The numbers that follow are not calculations or measurements: all are machine-learned estimates of what the specified method would give. Some random noise has been added.

Q: What is the estimated r2SCAN segregation energy (final minus initial energy as the dopant leaves the semiconductor interior for the best interface site) for S at a site normally held by Si placed at the YGa6 (relaxed from COD 1523759)-on-Si(001) interface (remark: an idealized interface)? A: -2.4 eV.
As for an interface between ErSi and Ge(110) containing one S atom in an interstitial position (remark: an idealized interface), the segregation energy (dopant energy at the best interface site minus that inside the semiconductor) with estimated r2SCAN comes out at -2.7 eV.
The estimated r2SCAN number for the energy of segregation (dopant at the optimal interface site minus dopant in the semiconductor) of substitutional Sb at the interface that Si(001) forms with amorphous ScTaO4 (remark: an idealized interface; a learned potential made the glass) is -0.45 eV.
The predicted segregation energy (negative when the best interface site is more stable than a site inside the semiconductor) for the P_Ge substitutional defect in the interfacial region of amorphous Al2Si2O7/Ge(001) (remark: an idealized interface; a learned potential made the glass), using estimated r2SCAN, is -1.4 eV.
